# A fitted model's guesses (not calculations)

- Cu3Au (111)/Ti-terminated Ti2SC (0001) interface: ML-r2SCAN+rVV10 (remark: this method failed a lab check) interfacial work of separation 4.01 J/m2
- Al(111) on VC(001) (rock salt structure): ML-r2SCAN+rVV10 (remark: this method failed a lab check) interfacial work of separation 1.85 J/m2